Surrogate-model predictions for possibly hypothetical materials (not first-principles results):

According to ML-r²SCAN with HSE06 band edges, HfNi₂Ga on an InGaP₂(001) substrate (remark: this method failed a lab check) has an n-SBH of 0.70 eV. According to ML-r²SCAN with HSE06 band edges, HfPd₃ on an AlGaN₂(101̄0) substrate (remark: this method failed a lab check) has an n-SBH of 1.83 eV. According to ML-r²SCAN with HSE06 band edges, Ti on a c-BN(001) substrate (remark: this method failed a lab check) has an n-SBH of 3.09 eV. At the ML-r²SCAN with HSE06 band edges level, Pt3Sn on Si(001), with segregated P (remark: this method failed a lab check) shows an n-SBH of 0.53 eV.